Surrogate-model predictions

- MgB2 (10-11)/TaRu (101) interface: estimated r²SCAN+rVV10 work of separation 4.56 J/m²
- NdGa2 (0001)/TmTl (100) interface: estimated r²SCAN+rVV10 work of separation 2.62 J/m²
- Fm-3m HoS(100) on Cmc21 Rb2S3(110): estimated r²SCAN+rVV10 (remark: this method failed a lab check: work of separation) work of separation 0.63 J/m²
- BaF2 (111)/B (10-11) interface: estimated r²SCAN+rVV10 work of separation 1.7 J/m²
- Au (111)/cubic PbTiO3 (110) interface: estimated r²SCAN+rVV10 (remark: this method failed a lab check: work of separation) work of separation 0.7 J/m²
- Re(0001) on NiGe(011) (MnP structure): estimated r²SCAN+rVV10 (remark: this method has passed no lab check, and failed one on pairs that react) work of separation 2.94 J/m²
- CuAl (001)/SrGa4 (112) interface: estimated r²SCAN+rVV10 work of separation 2.11 J/m²
- Sc3InN (110)/PrH2 (110) interface: estimated r²SCAN+rVV10 work of separation 1.41 J/m²
- MoP2 (010)/NbB2 (10-11) interface: estimated r²SCAN+rVV10 work of separation 1.57 J/m²
- Pnma MoGe2(100) on P-62m CaAgAs(10-10): estimated r²SCAN+rVV10 (remark: this method failed a lab check: work of separation) work of separation 1.9 J/m²
- P63/mmc Ru(0001) on Fd-3m LiZn(100): estimated r²SCAN+rVV10 work of separation 2.9 J/m²
- Im-3m Na(100) on Fdd2 Sr3As4(110): estimated r²SCAN+rVV10 (remark: this method failed a lab check: work of separation) work of separation 0.62 J/m²